Please note that all values here are machine-learned estimates of the indicated method's results, not actual calculations or measurements. Some random noise has been added.

With exchange and correlation described by estimated r2SCAN+rVV10, the relaxed work of adhesion for Ru(0001) on LiF(001) (rock salt structure) with N at 5.8 atoms per nm² trapped beneath the film (remark: this method failed a lab check: a work of adhesion's change between two substrates) is 0.43 J/m2.
Modelling an overlayer of NiAl(110) on Ti5Si3(10-10) (Mn5Si3 structure) with F impurities at 1.1e15 cm⁻² at the buried interface (remark: this method has passed no lab check, and failed one on pairs that react) with estimated r2SCAN+rVV10, one finds that the interfacial work of separation is 1.1 J/m2.
[estimated r2SCAN] The separation energy per unit area (after relaxation, impurity kept on the side that minimizes the energy) for Na(110) deposited over 2.8 atoms of F per square nanometre on B-ended aluminium diboride-type TiB2(0001) (remark: not checked against measurements) is 1.5 J/m².
In the case of NiGe(011) (MnP structure) covered first with H at a dose of 1.2e15 cm^-2 and then with Sb(0001) (remark: not checked against measurements), the work of adhesion (energy per area to part the interface into relaxed surfaces, leaving the impurity where the energy is lower) from estimated r2SCAN is about 0.1 J/m².
Result for the Nb(110)/LiF(110) (rock salt structure) stack with Cl at 0.22 monolayer coverage between the layers (remark: this method failed a lab check: a work of adhesion's change between two substrates), estimated r2SCAN+rVV10 level, work of separation (relaxed, with the impurity staying on whichever surface gives the lower energy): 0.5 J/m².
Within estimated r2SCAN, the film-substrate work of separation (including relaxation, with the impurity remaining on the surface where it is more stable) for a layer of W(110) on a substrate of molybdenum disilicide-type WSi2(110) with 12.0 atoms/nm² of Mg sandwiched between them (remark: not checked against measurements) comes to 2.56 J/m².
With exchange and correlation described by estimated r2SCAN+rVV10, the relaxed interfacial work of separation for Au(111) deposited over F at an areal density of 12.8 nm^-2 on SiC(110) (zinc blende structure) (remark: this method failed its lab check) is 0.6 J/m2.
